1. triclinic LiZnTiWO6 (P1, #1): ML-HSE06 high-frequency dielectric constant 4.97
2. monoclinic Na2H4Er4O9 (C2/m, #12): ML-HSE06 high-frequency dielectric constant 3.08